Machine-learning estimates, not calculations

Crystal, Functional, Remark, Work of separation [J m-2]
Pm-3n V₃Sb (110)/Fm-3m platinum (110), surrogate r2SCAN+rVV10, -, 7.07
gold (001) on top of VSi-terminated trivanadium silicide (001) (A15 structure), surrogate r2SCAN+rVV10, "this method has passed no lab check, and failed one on pairs that react", 3.33
P-6m2 tantalum nitride (10-10)/P-3m1 barium magnesium niobate (01-11), surrogate r2SCAN+rVV10, this method failed a lab check: work of separation, 1.8
P-3m1 calcium iodide (0001)/P6₃/mmc lithium arsenide (0001), surrogate r2SCAN+rVV10, -, 0.23
Pnma SRO (010)/F-43m copper(I) bromide (110), surrogate r2SCAN+rVV10, this method failed a lab check: work of separation, 0.87
Fm-3m ThGe (100)/Pmmn Cu₃Al (001), surrogate r2SCAN+rVV10, -, 2.23
Pm-3m YAg(111) on F-43m AlP(111)A, surrogate r2SCAN+rVV10, this method failed a lab check: work of separation, 2.2
cerium (001) on top of lanthanum gallate (120) (orthorhombic perovskite structure), surrogate r2SCAN+rVV10, this method failed a lab check: a work of adhesion's change between two substrates, 2.24
cerium (001) on top of K-terminated potassium magnesium fluoride (001) (cubic perovskite structure), surrogate r2SCAN+rVV10, this method failed a lab check: a work of adhesion's change between two substrates, 0.47
F-43m aluminum antimonide (111)B/F-43m cadmium selenide (111)A, surrogate r2SCAN+rVV10, -, 1.89
lanthanum (111) on top of platinum silicide (111) (MnP structure), surrogate r2SCAN+rVV10, "this method has passed no lab check, and failed one on pairs that react", 3.11
P6₃/mmc hafnium (10-10)/R-3 MgPdF₆ (01-12), surrogate r2SCAN+rVV10, this method failed a lab check: work of separation, 7.92
Cmc2₁ tungsten diphosphide (021)/P4₁2₁2 tellurium dioxide (100), surrogate r2SCAN+rVV10, this method failed a lab check: work of separation, 0.89
R-3m PdCoO2(01-15) on Fm-3m TiC(100), surrogate r2SCAN+rVV10, -, 1.94
Pm-3m TiRu (100)/P4/mbm Nb₃B₂ (110), surrogate r2SCAN+rVV10, -, 4.86
palladium (001) on top of ruthenium diboride (210) (ruthenium diboride structure), surrogate r2SCAN+rVV10, "this method has passed no lab check, and failed one on pairs that react", 4.01
Pm-3m CoGa(110) on Pm-3m NdHg(110), surrogate r2SCAN+rVV10, -, 2.38
Pm-3n Nb3Te(110) on Pm-3m CsBr(110), surrogate r2SCAN+rVV10, this method failed a lab check: work of separation, 0.72
Fd-3m NdPt₂ (110)/P4₂/mnm manganese(II) fluoride (100), surrogate r2SCAN+rVV10, this method failed a lab check: work of separation, 1.73
P6₃/mcm Zr₅Si₃ (0001)/C2/m niobium diarsenide (20-1), surrogate r2SCAN+rVV10, -, 2.89
I4/mcm CuAl2(211) on R-3m CuGaO2(01-12), surrogate r2SCAN+rVV10, this method failed a lab check: work of separation, 1.27
P3121 AlPO4(0001) on R-3c Ga2O3(0001), surrogate r2SCAN+rVV10, -, 2.23
Immm Sr2PdO3(101) on R-3m NaInS2(10-11), surrogate r2SCAN+rVV10, -, 1.29
Cmcm ZrGe2(010) on Pnnm Pd2B(110), surrogate r2SCAN+rVV10, -, 2.43